Estimates for ideal, clean interfaces

With ML-estimated r2SCAN+rVV10, we obtain for SrF2(110) with a Co(0001) overlayer (remark: this method failed a lab check: a work of adhesion's change between two substrates) an ideal work of separation (W_sep) of 0.45 J/m^2. Calculations on YP(100) on top of Au(110) with ML-estimated r2SCAN+rVV10 yield a separation work of 1.66 J/m^2.